Q: What does ML-r2SCAN+rVV10 give for ordered Mg0.5Zn0.5Te [I-42d] (calculated at 300 K)?
A: The ω at 90% κph accumulation is 67 cm^-1.

Task: estimate the ML-r2SCAN result for La2N3H3 [C2/m] (calculated at 300 K).
Answer: ω at 90% κph accumulation 152 cm^-1

Task: estimate the ML-r2SCAN result for sodium antimonate (NaSbO3) [R-3] (calculated at 300 K).
Answer: ω at 90% κph accumulation 189 cm^-1

Task: estimate the ML-r2SCAN result for CdAs2O6 [P-31m] (at 300 K).
Answer: ω at 90% κph accumulation 324 cm^-1

Task: estimate the ML-r2SCAN result for SrGe2O6 [Pc] (calculated at 300 K).
Answer: ω at 90% κph accumulation 233 cm^-1

Q: What does ML-r2SCAN+U give for LaCoTeO6 [P-31c] (at 300 K)?
A: The ω at 90% κph accumulation is 243 cm^-1.

Task: estimate the ML-r2SCAN result for Li2RbKSiS4 [Fddd] (calculated at 300 K).
Answer: ω at 90% κph accumulation 250 cm^-1

Task: estimate the ML-r2SCAN result for Ra6Si2GeO12 [R-3] (at 300 K).
Answer: ω at 90% κph accumulation 163 cm^-1